Surrogate-model predictions

Compound, Method, Remark, Result
hexagonal NbSi2(10-10)/tetragonal Mo5Si3(100) interface, ML-predicted r2SCAN+rVV10, -, work of separation per unit area 4.35 J m⁻²
tetragonal Sn(101)/cubic SrF2(110) interface, ML-predicted r2SCAN+rVV10, this method failed a lab check: work of separation, work of separation per unit area 0.29 J m⁻²
Mo(110)–Nb-ended Nb2AlC(0001) interface, ML-predicted r2SCAN+rVV10, "this method has passed no lab check, and failed one on pairs that react", interface separation energy 5.39 J m⁻²
Fm-3m Co(110) on Pm-3m PrHg(110), ML-predicted r2SCAN+rVV10, -, work of separation per unit area 3.08 J m⁻²
orthorhombic Pt2Ge3(201)/orthorhombic ScAlN2(010) [wurtzite (10-10)] interface, ML-predicted r2SCAN+rVV10, this method failed a lab check: work of separation, work of separation per unit area 2.39 J m⁻²
monoclinic Lu2WO6(001)/δ-UO3(110) interface, ML-predicted r2SCAN+rVV10, -, work of separation per unit area 1.68 J m⁻²
Pm-3m MgPd(110) on I-42d AgGaTe2(101), ML-predicted r2SCAN+rVV10, this method failed a lab check: work of separation, work of separation per unit area 1.31 J m⁻²
R-3m Sb(0001) on P2/c YTaO4(010), ML-predicted r2SCAN+rVV10, this method failed a lab check: work of separation, work of separation per unit area 0.35 J m⁻²
cubic Ir3Ge7(100)/cubic Co2MnGa(100) interface, ML-predicted r2SCAN+rVV10, -, work of separation per unit area 3.33 J m⁻²
hexagonal LaZn5(10-10)/β-Mo2N(100) interface, ML-predicted r2SCAN+rVV10, -, work of separation per unit area 2.65 J m⁻²
cubic InP(110)/cubic CdTe(110) interface, ML-predicted r2SCAN+rVV10, -, work of separation per unit area 0.51 J m⁻²
orthorhombic NiGe(001)/rhombohedral LaCuO3(01-12) interface, ML-predicted r2SCAN+rVV10, -, work of separation per unit area 3.23 J m⁻²
Pm-3m ScAl3(111) on P-3m1 BaMg2Bi2(0001), ML-predicted r2SCAN+rVV10, this method failed a lab check: work of separation, work of separation per unit area 1.11 J m⁻²
monoclinic GaTe(20-1)/rhombohedral RbTmS2(10-14) interface, ML-predicted r2SCAN+rVV10, -, work of separation per unit area 0.24 J m⁻²
cubic Nb3Pt(111)/Td-TaIrTe4(001) interface, ML-predicted r2SCAN+rVV10, -, work of separation per unit area 2.15 J m⁻²
monoclinic CoGe(100)/hexagonal Ru(0001) interface, ML-predicted r2SCAN+rVV10, -, work of separation per unit area 3.91 J m⁻²
Fe(110) on BaO(110) (rock salt structure), ML-predicted r2SCAN+rVV10, this method failed a lab check: a work of adhesion's change between two substrates, interface separation energy 1.27 J m⁻²
Pnma LaYO3(100) on Fm-3m SrF2(110), ML-predicted r2SCAN+rVV10, -, work of separation per unit area 0.98 J m⁻²
rhombohedral KErS2(0001)/hexagonal Si3N4(0001) interface, ML-predicted r2SCAN+rVV10, -, work of separation per unit area 0.86 J m⁻²
hexagonal WB2(0001)/hexagonal BeO(0001)B interface, ML-predicted r2SCAN+rVV10, this method failed a lab check: work of separation, work of separation per unit area 1.49 J m⁻²
cubic SrMg(111)/cubic AlAs(110) interface, ML-predicted r2SCAN+rVV10, this method failed a lab check: work of separation, work of separation per unit area 1.29 J m⁻²
Pm-3m TiTc(111) on Pmmn Cu3Al(100), ML-predicted r2SCAN+rVV10, -, work of separation per unit area 3.52 J m⁻²
Im-3m Cr(100) on Fm-3m ScSb(100), ML-predicted r2SCAN+rVV10, -, work of separation per unit area 2.41 J m⁻²
Pm-3m YMg(110) on R-3 MnTiO3(01-12), ML-predicted r2SCAN+rVV10, this method failed a lab check: work of separation, work of separation per unit area 2.35 J m⁻²
Fm-3m Ca(111) on Pa-3 PdSb2(100), ML-predicted r2SCAN+rVV10, -, work of separation per unit area 2.02 J m⁻²
cubic Li2Te(111)/rock-salt KH(100) interface, ML-predicted r2SCAN+rVV10, -, work of separation per unit area 0.42 J m⁻²
cubic Fe3O4(100)/B27-TiB(001) interface, ML-predicted r2SCAN+rVV10, -, work of separation per unit area 3.96 J m⁻²
tetragonal PdHg(110)/cubic CdF2(111) interface, ML-predicted r2SCAN+rVV10, this method failed a lab check: work of separation, work of separation per unit area 0.5 J m⁻²
tetragonal WSi2(110)/cubic CeO2(111) interface, ML-predicted r2SCAN+rVV10, this method failed a lab check: work of separation, work of separation per unit area 1.73 J m⁻²
CsCl-type ThTe(111)/hcp Os(10-11) interface, ML-predicted r2SCAN+rVV10, -, work of separation per unit area 3.88 J m⁻²
Zr(0001)–B-ended Ta2B(001) interface, ML-predicted r2SCAN+rVV10, "this method has passed no lab check, and failed one on pairs that react", interface separation energy 4.6 J m⁻²
tetragonal MoO2(001)/cubic RhSi(110) interface, ML-predicted r2SCAN+rVV10, -, work of separation per unit area 1.95 J m⁻²